Properties predicted by machine learning for real and hypothetical materials (not simulated directly)

[ML-DFT-r2SCAN] ordered Cs1.2Rb1.8Ca2PbF9 [P-3m1]: static dielectric constant ε0 = 11
[ML-r²SCAN+U and HSE06] La1 O6 V3 [Pnc2]: static dielectric constant ε0 = 18
[ML-DFT-r2SCAN] Bi1 O8 Ta2 Tl1 [P-1]: static dielectric constant ε0 = 48
[ML-DFT-r2SCAN] Al1 H1 Si1 Sr1 [P3m1]: static dielectric constant ε0 = 18
[ML-DFT-r2SCAN] Al1 In1 O4 Sn1 [P21/m]: static dielectric constant ε0 = 14
[ML-r²SCANh] Ba5 O11 Ti3 [P-1]: static dielectric constant ε0 = 18
[ML-DFT-r2SCAN] In3 O7 Sr1 Y1 [Cmm2]: static dielectric constant ε0 = 17
[ML-DFT-r2SCAN] Ga1 O3 Y1 [P63cm]: static dielectric constant ε0 = 13
[ML-DFT-r2SCAN] C18H18O5 [C2]: static dielectric constant ε0 = 3.8
[ML-r²SCAN+U and HSE06] Co1 O3 Rb2 [Cmce]: static dielectric constant ε0 = 8
[ML-r²SCAN+U, with HSE06's ε∞] CuMgCoO3 [P-1]: static dielectric constant ε0 = 9
[ML-r²SCAN+U and HSE06] CoReF6 [R-3]: static dielectric constant ε0 = 4.9
[ML-r²SCAN and PBEsol+U] Ag1 Al2 Cr2 S8 Sc1 [P-1]: static dielectric constant ε0 = 15
[ML-r²SCAN+rVV10, with HSE06's ε∞] Ba1 Ge1 Se3 [Cmce]: static dielectric constant ε0 = 13
[ML-r²SCAN+U and HSE06] O8 P2 Sr1 V2 [P-1]: static dielectric constant ε0 = 8
[ML-PBEsol+U] Cr2 O6 S1 [P42/mnm]: static dielectric constant ε0 = 12